Surrogate-model predictions

Task: estimate the surrogate r2SCAN+rVV10 result for β-WP2(111) on a cubic C(111) substrate (remark: this method failed a lab check: work of separation).
Answer: interface separation energy 4.61 J m-2

Q: What does surrogate r2SCAN+rVV10 give for Pm-3m PrCd(111) on P-3m1 Li2CeN2(0001) (remark: this method failed a lab check: work of separation)?
A: The interface separation energy is 1.25 J m-2.

Q: What does surrogate r2SCAN+rVV10 give for P6422 TaSi2(10-11) on C2/m Ta2Te3(20-1)?
A: The interface separation energy is 0.77 J m-2.

Q: What does surrogate r2SCAN+rVV10 give for tetragonal Cr5B3(101) on a tetragonal Cu2HgGeS4(001) substrate (remark: this method failed a lab check: work of separation)?
A: The interface separation energy is 3.24 J m-2.

Task: estimate the surrogate r2SCAN+rVV10 result for Fm-3m Au(111) on I-42d AgGaTe2(101) (remark: this method failed a lab check: work of separation).
Answer: interface separation energy 1.04 J m-2

Q: What does surrogate r2SCAN+rVV10 give for the OsB2(210)/Co(0001) interface (remark: this method has passed no lab check, and failed one on pairs that react)?
A: The work of interfacial separation per unit area is 3.68 J m-2.

Q: What does surrogate r2SCAN+rVV10 give for tetragonal LaOCl(001) on a tetragonal MnO2(100) substrate?
A: The interface separation energy is 0.35 J m-2.

Task: estimate the surrogate r2SCAN+rVV10 result for β-WP2(010) on a CsCl-type PrCd(100) substrate.
Answer: interface separation energy 3.07 J m-2

Q: What does surrogate r2SCAN+rVV10 give for CsCl-type YbIn(111) on a cubic LaNi2(111) substrate?
A: The interface separation energy is 2.66 J m-2.

Q: What does surrogate r2SCAN+rVV10 give for I4/mcm CoSn2(100) on P63/mmc Tc(10-10)?
A: The interface separation energy is 2.81 J m-2.

Q: What does surrogate r2SCAN+rVV10 give for hexagonal PdTe(10-11) on a cubic Pd3Sn(100) substrate?
A: The interface separation energy is 2.3 J m-2.

Q: What does surrogate r2SCAN+rVV10 give for orthorhombic Nb2B3(010) on a tetragonal YB4(001) substrate?
A: The interface separation energy is 4.8 J m-2.

Q: What does surrogate r2SCAN+rVV10 give for the V-terminated V3Si(001)/Rh(001) interface (remark: this method has passed no lab check, and failed one on pairs that react)?
A: The work of interfacial separation per unit area is 5.82 J m-2.

Q: What does surrogate r2SCAN+rVV10 give for rutile RuO2(100) on a cubic Ge(100) substrate (remark: this method failed a lab check: work of separation)?
A: The interface separation energy is 1.95 J m-2.

Q: What does surrogate r2SCAN+rVV10 give for cubic ScAl3(111) on a rhombohedral CaSnF6(01-12) substrate (remark: this method failed a lab check: work of separation)?
A: The interface separation energy is 0.81 J m-2.

Task: estimate the surrogate r2SCAN+rVV10 result for orthorhombic Pd2B(110) on a tetragonal Hf5Te4(110) substrate.
Answer: interface separation energy 1.65 J m-2

Task: estimate the surrogate r2SCAN+rVV10 result for tetragonal Cr5B3(101) on a cubic FeCo(110) substrate.
Answer: interface separation energy 5.06 J m-2

Q: What does surrogate r2SCAN+rVV10 give for Co(0001) on HfSiO4(100) (zircon structure) (remark: this method failed a lab check: a work of adhesion's change between two substrates)?
A: The work of interfacial separation per unit area is 0.94 J m-2.

Q: What does surrogate r2SCAN+rVV10 give for body-centered tetragonal In(101) on an AuCu3-type TmIn3(100) substrate?
A: The interface separation energy is 1.5 J m-2.

Task: estimate the surrogate r2SCAN+rVV10 result for tetragonal TaMoN(001) on a tetragonal HfH2(112) substrate.
Answer: interface separation energy 2.13 J m-2

Q: What does surrogate r2SCAN+rVV10 give for tetragonal ZrAl3(001) on a CsCl-type YbPd(111) substrate?
A: The interface separation energy is 3.39 J m-2.

Task: estimate the surrogate r2SCAN+rVV10 result for tetragonal CuAu(001) on a hexagonal Ni3N(10-11) substrate.
Answer: interface separation energy 4.24 J m-2

Task: estimate the surrogate r2SCAN+rVV10 result for hexagonal Ta2AlC(0001) on a rhombohedral Ti8C5(0001) substrate.
Answer: interface separation energy 6.29 J m-2

Q: What does surrogate r2SCAN+rVV10 give for trigonal HfS2(0001) on a rhombohedral BaSnF6(11-20) substrate?
A: The interface separation energy is 0.23 J m-2.

Task: estimate the surrogate r2SCAN+rVV10 result for trigonal Ag2F(01-11) on an AuCu3-type TmIn3(110) substrate.
Answer: interface separation energy 2.29 J m-2

Task: estimate the surrogate r2SCAN+rVV10 result for cubic TmAu(110) on a cubic YIr2(110) substrate.
Answer: interface separation energy 3.41 J m-2

Task: estimate the surrogate r2SCAN+rVV10 result for P6/mmm MgB2(10-11) on Fm-3m Li3Sb(100) (remark: this method failed a lab check: work of separation).
Answer: interface separation energy 1.19 J m-2

Q: What does surrogate r2SCAN+rVV10 give for tetragonal MoSi2(101) on a hexagonal AuSn(10-10) substrate?
A: The interface separation energy is 1.93 J m-2.

Q: What does surrogate r2SCAN+rVV10 give for P6/mmm YCu5(10-10) on I4/m Hf5Te4(110)?
A: The interface separation energy is 1.58 J m-2.

Task: estimate the surrogate r2SCAN+rVV10 result for R-3m Bi(0001) on Pm-3m ZrRh3(100).
Answer: interface separation energy 2.41 J m-2

Q: What does surrogate r2SCAN+rVV10 give for monoclinic SrGa4O7(001) on a half-Heusler YPtSb(110) substrate?
A: The interface separation energy is 2.06 J m-2.

Task: estimate the surrogate r2SCAN+rVV10 result for Cmcm Fe3Al2Si4(001) on P42/mnm Ti2N(110).
Answer: interface separation energy 4.69 J m-2